Read every value below as a machine-learned estimate of what the stated method would give, not as a calculation or measurement. Some random noise has been added.

For an extra Zn atom between lattice sites in the interfacial region of Ga/Si(001) (remark: an idealized interface), the interfacial segregation energy (energy at the preferred interface site, taking the semiconductor interior as zero) at the ML-estimated DFT (r2SCAN) level of theory is about -1.6 eV.
At the ML-estimated DFT (r2SCAN) level, the segregation energy (energy change on moving the dopant from inside the semiconductor to its most stable interface site) for N at a site normally held by Si where Pt<sub>2</sub>Si meets Si(111) (remark: an idealized interface) is 0.42 eV.
Turning to Zn substituting for Si at the interface of ScAl<sub>3</sub> (Cu3Au type) on Si(110) (remark: an idealized interface), the ML-estimated DFT (r2SCAN) segregation energy per dopant atom amounts to -2.15 eV.
Within ML-estimated DFT (r2SCAN), the bulk-to-interface transfer energy (dopant energy at the best interface site minus that in the semiconductor) for a single Mo interstitial placed at the LaSi<sub>2</sub>-on-SiGe(110) interface (remark: an idealized interface) comes to about -1.3 eV.
What does ML-estimated DFT (r2SCAN) give for the segregation energy per atom (most stable interface position minus a position inside the semiconductor) of the Al interstitial at the Si(110) face beneath a layer of Au (remark: an idealized interface)? -3.9 eV.
As for an extra Au atom between lattice sites sitting between the HfN film and the Si(110) surface (remark: an idealized interface), the segregation energy (final minus initial energy as the dopant leaves the semiconductor interior for the best interface site) with ML-estimated DFT (r2SCAN) comes out at -1.86 eV.
As for interstitial Cr at the interface that Si(110) forms with NbGe<sub>2</sub> (remark: an idealized interface), the segregation energy (minimum dopant energy over interface sites minus its energy within the semiconductor) with ML-estimated DFT (r2SCAN) comes out at -1.8 eV.
The short answer is that the ML-estimated DFT (r2SCAN) segregation energy per dopant atom for C occupying one Si site at the interface between Ni<sub>3</sub>Sn<sub>4</sub> and Si(001) (remark: an idealized interface) is -0.54 eV.
For the segregation energy (energy change on moving the dopant from inside the semiconductor to its most stable interface site) of an extra F atom between lattice sites at the ZrSi (FeB type)/Ge(110) interface (remark: an idealized interface), ML-estimated DFT (r2SCAN) yields -1.53 eV.
Next is a single Ta interstitial at the interface of SiGe(110) with an overlayer of Ta (bcc) (remark: an idealized interface), where ML-estimated DFT (r2SCAN) puts the dopant segregation energy at about -3.11 eV.
Using ML-estimated DFT (r2SCAN), we find that the best-site segregation energy (interface minus semiconductor interior) for the F_i defect at the boundary between Si(110) and a film of LaGe (remark: an idealized interface) is -3.0 eV.
With ML-estimated DFT (r2SCAN), the segregation energy per atom (most stable interface position minus a position inside the semiconductor) for one Cl atom in an interstitial position in the interfacial region of Ni<sub>2</sub>Ge/Ge(110) (remark: an idealized interface) is about -2.7 eV.
The ML-estimated DFT (r2SCAN) dopant segregation energy (best interface site relative to the semiconductor interior, negative if the interface is preferred) for an interface between HfRh and Si(001) containing the B_i defect (remark: an idealized interface) is -3.00 eV.
Evaluating the minimum segregation energy (interface minus semiconductor interior, at the most favourable site) for the Au interstitial placed at the a-Tb<sub>2</sub>O<sub>3</sub>-on-Si(001) interface (remark: an idealized interface; a learned potential made the glass) with ML-estimated DFT (r2SCAN) gives -2.6 eV.
We consider Sc at an interstitial site at the interface that Si(111) forms with Zr<sub>5</sub>Ge<sub>3</sub> (remark: an idealized interface), for which the ML-estimated DFT (r2SCAN) segregation energy (energy change on moving the dopant from inside the semiconductor to its most stable interface site) is -2.4 eV.
In this work, the segregation energy (final minus initial energy as the dopant leaves the semiconductor interior for the best interface site) for Ni<sub>3</sub>Ge on Si(001) with interstitial Zn at the interface (remark: an idealized interface) at the ML-estimated DFT (r2SCAN) level is -1.2 eV.
We report the ML-estimated DFT (r2SCAN) segregation energy (final minus initial energy as the dopant leaves the semiconductor interior for the best interface site) for an interstitial Cu atom placed at the Ta<sub>2</sub>Si-on-SiGe(001) interface (remark: an idealized interface) as -1.82 eV.
Using ML-estimated DFT (r2SCAN), we find that the interface segregation energy (lowest-energy interface site minus semiconductor bulk site) for the B-on-Si substitution at the buried interface of V<sub>3</sub>Ir-covered Si(001) (remark: an idealized interface) is -0.8 eV.
